silver selenate (Fd-3m, cubic), (111) facet | ML-r²SCAN | adsorption energy E_ads of H at the r2SCAN level: -0.3 eV